Output of a DFT surrogate for real and hypothetical materials (not first-principles results):

CaF$_6$Ru (P$\bar{1}$) / ML-DFT (r2SCAN) (remark: without LO-TO splitting) / top zone-centre optical mode 631 1/cm
CH8LuLiN2O (C2/c) / ML-r²SCAN+rVV10 / formation enthalpy -0.8 eV atom⁻¹
CsZnSnPS6 (C2) / ML-r²SCAN+rVV10 / effective mass (holes) 2.4 m0
MgLaCaSi₃ (Fmmm) / ML-DFT (r2SCAN) / bulk elastic modulus 67 GPa
amorphous Te$_{56}$Se$_{36}$Si$_8$ / ML-r²SCAN+rVV10 (remark: a learned potential made the glass) / Young modulus 17 GPa
double-layer In$_2$Te$_5$ / ML-r²SCAN+rVV10 (remark: this method failed a lab check) / reversible work of separation per unit interface area 0.28 J m-2
Ni2In3 on Cd2SeTe(001) / ML-DFT (r2SCAN) / interface energy 0.7 J m-2
ZnAl2SnN4 (Pmn21), (110) surface / an ML model of the study of adsorption in HSE06 (starting from r²SCAN+rVV10's structures) / HSE06 adsorption energy of O 2.1 eV
Al$_4$MgO$_8$Zn (Fm$\bar{3}$m) / ML-DFT (r2SCAN) / bulk elastic modulus 209 GPa
Cd(0001) bonded to YAlO$_3$(010) / ML-r²SCAN+rVV10 (remark: this method failed a lab check) / interfacial cleavage energy 1.4 J m-2
BiLuO$_3$/SrZr$_{0.5}$Sn$_{0.5}$O$_3$, coherently strained to (001)-oriented AgTa$_{0.25}$Nb$_{0.75}$O$_3$ / an ML model of a dielectric-dependent hybrid + SOC (remark: this method failed a lab check) / electron barrier from the first layer into the second layer 1.6 eV
Hg(PF6)Br (P1) / ML-r²SCAN+rVV10 / predicted E$_g$ 2.3 eV
Al$_4$In$_2$Te$_{12}$Zn$_3$ (P6$_3$/mmc) / ML-DFT (r2SCAN) / static ε$_r$ 12
β-Ga$_2$O$_3$/β-Al$_{1.25}$In$_{0.5}$Ga$_{0.25}$O$_3$, coherently strained to ($\bar{2}$01)-oriented β-Al$_{0.5}$In$_{0.5}$GaO$_3$ / an ML model of a dielectric-dependent hybrid + SOC (remark: this method failed a lab check) / electron barrier from the first layer into the second layer 0.7 eV
RhS$_3$Sb (Pnma), interstitial H (H$_\text{i}$) / ML-DD-RSH-CAM (remark: further charges may be stable) / transition level ε(0/+1) measured from the VBM 1.1 eV
ZrB$_2$/Si(100) interface, with segregated Cl / ML-r²SCAN with HSE06 band edges (remark: this method failed a lab check) / electron injection barrier 0.4 eV
PbZr$_{0.75}$Sn$_{0.25}$O$_3$/SrSnO$_3$, coherently strained to (001)-oriented NdGaO$_3$ / an ML model of a dielectric-dependent hybrid + SOC (remark: this method failed a lab check) / hole barrier from the first layer into the second layer 1.6 eV
Ti4TaMo (C2/m), (001) surface / ML-DFT (r2SCAN) / electron work function 3.5 eV
Co2BPPd2Rh2 (C2), B and Co on each other's sites, charge: 0 / ML-DFT (r2SCAN) / ΔE for site exchange of a nearby atom pair 2.0 eV
Ca$_{71}$Zr$_{21}$Hf$_8$ glass / ML-DFT (r2SCAN) (remark: a learned potential made the glass; the modulus is about 15% above a fully relaxed glass's) / Young modulus 21 GPa
InPbZn (F$\bar{4}$3m) / ML-DFT (PBEsol) / bulk elastic modulus 49 GPa
BaF$_8$Sr$_3$ (Amm2), (140)-oriented surface / ML-DFT (r2SCAN) / specific surface energy 0.5 J m-2
BaBi$_2$In$_2$O$_7$ (P4$_2$/mnm), (101)-oriented surface, from the bulk band edges / ML-DFT (r2SCAN) / valence band maximum below the vacuum level 5.0 eV
pyrochlore terbium titanate / ML-hybrid DFT (HSE06) / ε$_∞$ 4.9